titanium cobalt boride Ti2CoB2 [P4/mbm]; ML-DFT (r2SCAN); interband ε2 at 5 eV: 10
Sc-Pd-Pt-In compound Sc2PdPtIn4 [Cmcm]; ML-DFT (r2SCAN); reflectivity at 633 nm: 55 %